Machine-learning estimates, not calculations

According to ML-estimated r2SCAN+rVV10, the SrHBr(001)/TbPO₄(110) interface has a separation work of 0.4 J m⁻².

At the ML-estimated r2SCAN+rVV10 level, the N-terminated tungsten carbide-structured TaN(101̄2)/Ga(010) interface (remark: this method has passed no lab check, and failed one on pairs that react) shows an ideal work of separation (W_sep) of 1.8 J m⁻².

According to ML-estimated r2SCAN+rVV10, R-3 Pd20Te7(01-12) on P4/nmm PrOBr(001) (remark: this method failed a lab check: work of separation) has a separation work of 0.4 J m⁻².

At the ML-estimated r2SCAN+rVV10 level, Fm-3m La(110) on I41md NbP(101) shows a separation work of 3.2 J m⁻².

According to ML-estimated r2SCAN+rVV10, Im-3m Mo(110) on I-4 Ni3P(100) has a separation work of 4.3 J m⁻².

According to ML-estimated r2SCAN+rVV10, I-4 Ni3P(110) on Fm-3m KBr(100) (remark: this method failed a lab check: work of separation) has a separation work of 0.4 J m⁻².

At the ML-estimated r2SCAN+rVV10 level, the TmTl(111)/Ni(110) interface shows a separation work of 3.4 J m⁻².

At the ML-estimated r2SCAN+rVV10 level, P6/mmm TiB2(10-11) on R-3m SrSn2As2(0001) shows a separation work of 1.1 J m⁻².

According to ML-estimated r2SCAN+rVV10, the ScPt₃(100)/cubic CdS(110) interface (remark: this method failed a lab check: work of separation) has a separation work of 1.8 J m⁻².

According to ML-estimated r2SCAN+rVV10, the TiAl(110)/Ag(100) interface has a separation work of 2.9 J m⁻².

According to ML-estimated r2SCAN+rVV10, the ZrSi(111)/Ru₅Si₃(100) interface has a separation work of 4.3 J m⁻².

At the ML-estimated r2SCAN+rVV10 level, P4/mmm MnIr(112) on R-3c InF3(10-14) (remark: this method failed a lab check: work of separation) shows a separation work of 2 J m⁻².

According to ML-estimated r2SCAN+rVV10, the BiF₃(100)/Bi₂Te₂Se(0001) interface has a separation work of 0.3 J m⁻².

At the ML-estimated r2SCAN+rVV10 level, the Cu₂GeTe₃(010)/Na₂HgO₂(110) interface (remark: this method failed a lab check: work of separation) shows a separation work of 0.4 J m⁻².

According to ML-estimated r2SCAN+rVV10, the IrO₂(101)/CaMg₂N₂(0001) interface (remark: this method failed a lab check: work of separation) has a separation work of 1.5 J m⁻².

According to ML-estimated r2SCAN+rVV10, P4/mcc NbTe4(111) on Fm-3m Na2Se(111) (remark: this method failed a lab check: work of separation) has a separation work of 0.3 J m⁻².

At the ML-estimated r2SCAN+rVV10 level, the InTaO₄(010)/Fe(110) interface (remark: this method failed a lab check: a work of adhesion's change between two substrates) shows an ideal work of separation (W_sep) of 2 J m⁻².

According to ML-estimated r2SCAN+rVV10, the BeO(112̄0)/BeF₂(101̄1) interface has a separation work of 0.7 J m⁻².

At the ML-estimated r2SCAN+rVV10 level, the Hf₃Te₂(001)/Cu₂ZnSiS₄(010) interface (remark: this method failed a lab check: work of separation) shows a separation work of 0.3 J m⁻².

According to ML-estimated r2SCAN+rVV10, P41212 TeO2(100) on P2/c ZnWO4(010) has a separation work of 0.4 J m⁻².

At the ML-estimated r2SCAN+rVV10 level, the Ca(100)/Li(110) interface shows a separation work of 0.9 J m⁻².

According to ML-estimated r2SCAN+rVV10, the LaRh₂(110)/NbIr(110) interface has a separation work of 4.2 J m⁻².

According to ML-estimated r2SCAN+rVV10, the Cr₃C(011)/Ba₂OTe(001) interface (remark: this method failed a lab check: work of separation) has a separation work of 1.1 J m⁻².

According to ML-estimated r2SCAN+rVV10, the Ta₂Te₃(201̄)/Zr₂Ni(101) interface has a separation work of 1.6 J m⁻².

According to ML-estimated r2SCAN+rVV10, the Mg(101̄0)/PtSi(100) interface has a separation work of 2.4 J m⁻².

According to ML-estimated r2SCAN+rVV10, the Nb₄N₅(001)/BAsO₄(100) interface (remark: this method failed a lab check: work of separation) has a separation work of 1.1 J m⁻².

At the ML-estimated r2SCAN+rVV10 level, the In(101)/Co₂AlSi₂(0001) interface shows a separation work of 1.5 J m⁻².

At the ML-estimated r2SCAN+rVV10 level, the PdS(001)/orthorhombic BaTiO₃(100) interface shows a separation work of 1 J m⁻².

At the ML-estimated r2SCAN+rVV10 level, the TbHg(100)/fcc Co(111) interface shows a separation work of 3.5 J m⁻².

At the ML-estimated r2SCAN+rVV10 level, the Ni(110)/Ge(111) interface (remark: this method failed a lab check: work of separation) shows a separation work of 3.3 J m⁻².

According to ML-estimated r2SCAN+rVV10, the MgAl₂O₄(001)/Zr(0001) interface (remark: this method failed a lab check: a work of adhesion's change between two substrates) has an ideal work of separation (W_sep) of 1.4 J m⁻².

At the ML-estimated r2SCAN+rVV10 level, the Cr₂AlC(0001)/TiW(100) [bcc (100)] interface shows a separation work of 4.7 J m⁻².